Rough figures, taken from calculations and perturbed at random

With approximate HSE06, we obtain for the C interstitial in the first coordination shell of Al substituting for C in diamond a binding energy associated with Al_C(-1) + C_i(+1) → Al_C–C_i(0) of 2.53 eV.
Calculations on the Si-on-Zr substitution with Nb substituting for Zr as its nearest neighbour in monoclinic ZrO2 in P21/c with approximate HSE06 (remark: some electrons of Nb_Zr–Si_Zr(-2) may be the host's own) yield a -1/-2 thermodynamic level below the CBM of 1.13 eV.
Calculations on C on O's site next to S on O's site in alpha-quartz SiO2 with approximate HSE06 (remark: the host may rearrange around C_O–S_O(+2)) yield an energy gain upon C_O(+2) + S_O(0) → C_O–S_O(+2) of 1.63 eV.
With approximate HSE06, we obtain for a Pt_Si substitution next to a carbon atom at an interstitial site in diamond cubic Si (remark: Pt_Si–C_i(0) can rearrange into a lower defect; the host may rearrange around Pt_Si–C_i(0); Pt_Si–C_i can rearrange into a lower defect) a transition level above valence band (0/-1) of 0.68 eV.
With approximate r2SCAN, we obtain for interstitial copper diffusion in Sc2O3 in Ia-3 (bixbyite, charge +1) a migration barrier (in all three dimensions) of 0.14 eV.
Calculations on Al at a Ti site in anatase TiO2 with approximate HSE06 yield a ε(0/-1) − E_V of 0.63 eV.
With approximate HSE06, we obtain for a missing Al atom beside a Mg_Al substitution in theta-Al2O3 in C2/m (remark: Mg_Al–v_Al(-3) may not be converged; Mg_Al–v_Al(-4) may not be converged; Mg_Al–v_Al can rearrange into a lower defect) a -3/-4 level, VBM-referenced of 2.1 eV.
Calculations on a Ti_Hf substitution paired with a Hf vacancy in ferroelectric orthorhombic HfO2 with approximate HSE06 (remark: Ti_Hf–v_Hf(-5) may not be converged; Ti_Hf–v_Hf can rearrange into a lower defect; v_Hf(-4) may not be converged; v_Hf can rearrange into a lower defect) yield a stabilization energy of the pair in Ti_Hf(-1) + v_Hf(-4) → Ti_Hf–v_Hf(-5) of -0.68 eV.
Calculations on a complex of a B atom occupying a Si site and N on the O site in orthorhombic Si2N2O with approximate HSE06 yield a +2/+1 charge-state transition energy above the VBM of 0.59 eV.
With approximate HSE06, we obtain for the H interstitial as a nearest neighbour of a single Sb atom replacing Sn in rutile SnO2 in P42/mnm a binding energy for E_F pinned at the valence band's top of -0.47 eV.
With approximate HSE06, we obtain for strontium on the hafnium site paired with tantalum substituting for hafnium in HfZrO4 in Pc (an ordered alloy) (remark: Sr_Hf–Ta_Hf(-6) can rearrange into a lower defect; some electrons of Sr_Hf–Ta_Hf(-6) may be the host's own; Sr_Hf–Ta_Hf(-6) may not be converged; some electrons of Ta_Hf(-4) may be the host's own) a Fermi-level-dependent binding energy at the conduction band's bottom of -0.65 eV.
With approximate HSE06, we obtain for a complex of B replacing an Al atom and a B_Al substitution in wurtzite AlN a charge-neutral pair binding energy of 0.11 eV.
Calculations on the V_Si-V_Si complex in 4H-SiC with approximate HSE06 (remark: v_Si–v_Si(-3) can rearrange into a lower defect; the host may rearrange around v_Si–v_Si(-3); v_Si can rearrange into a lower defect) yield a binding energy of the pair in charge state -3 of -1.23 eV.
With approximate HSE06, we obtain for substitutional phosphorus on the silicon sublattice next to a Ti_Si substitution in β-Si3N4 in P63/m (remark: some electrons of P_Si–Ti_Si(-5) may be the host's own; P_Si–Ti_Si(-5) may not be converged; some electrons of P_Si(-3) may be the host's own) an association energy for P_Si(-3) + Ti_Si(-2) → P_Si–Ti_Si(-5) of -1.45 eV.
Calculations on the nearest-neighbour pair of H at an interstitial site and the C_O substitutional defect in bixbyite In2O3 in Ia-3 with approximate HSE06 (remark: the host may rearrange around C_O–H_i(+5); C_O–H_i(+5) may not be converged; the host may rearrange around C_O(+4)) yield a binding energy (positive if they attract) (C_O(+4) + H_i(+1) → C_O–H_i(+5)) of -0.94 eV.
Calculations on Si on the La sublattice and a single F atom replacing O side by side in hexagonal La2O3 with approximate HSE06 yield a binding energy (positive if they attract) (Fermi level at mid-gap) of 0.13 eV.
Calculations on interstitially diffusing Si [+4] in SrTiO3 (tetragonal) with approximate r2SCAN yield an activation energy for migration (in all three dimensions) of 1.75 eV.
Calculations on a complex of a B atom occupying a Ge site and a Si vacancy in SiGe, ordered as zinc blende (the real alloy is random) with approximate HSE06 yield a binding energy (Fermi level at mid-gap) of -0.11 eV.
Calculations on a complex of Si replacing an Al atom and the Al vacancy in rhombohedral LaAlO3 with approximate HSE06 (remark: the host may rearrange around Si_Al–v_Al(+2); the host may rearrange around v_Al(+2); a lower state of v_Al(+2) may be missing) yield a binding energy when E_F lies at the valence band's top of -0.34 eV.
With approximate HSE06, we obtain for a gallium vacancy paired with a vacancy on the phosphorus site in zinc-blende GaP in F-43m a distance of the 0/-2 level below the conduction band of 0.73 eV.
With approximate HSE06, we obtain for the nearest-neighbour pair of O at a site normally held by N and C on the Ga sublattice in α-GaN a binding energy, neutral complex from neutral partners of 1.25 eV.
Calculations on Na at a site normally held by Ca immediately neighbouring a single Ca vacancy in fluorite CaF2 with approximate HSE06 (remark: Na_Ca–v_Ca(-3) may not be converged) yield a -2/-3 level relative to the VBM of 2.71 eV.
With approximate r2SCAN, we obtain for Mg atom at an interstitial site with charge +2 in ZnSe in F-43m (zinc-blende) a diffusion barrier (in all three dimensions) of 1.2 eV.
Calculations on C on O's site next to Li on Ga's site in monoclinic Ga2O3 with approximate HSE06 (remark: C_O–Li_Ga(-1) has rearranged away from the named sites; C_O–Li_Ga(-2) has rearranged away from the named sites) yield a transition level for -1/-2 relative to the VBM of 4.13 eV.